Crystal & Functional & Remark & Result \\
\hline
InGaSb (In content 12.5%)/In0.0625Al0.9375As0.25Sb0.75 interface (substrate: In0.125Al0.875Sb(001)) & ML-HSE06+SOC & this method failed a lab check & CBO (In0.0625Al0.9375As0.25Sb0.75 relative to In0.125Ga0.875Sb) 0.48 eV \\
ZnCdSe (Zn content 62.5%)/Al0.75Ga0.25As0.3125Sb0.6875 interface (substrate: InP(001)) & ML-HSE06+SOC & this method failed a lab check & CBO (Al0.75Ga0.25As0.3125Sb0.6875 relative to Zn0.625Cd0.375Se) 0.76 eV \\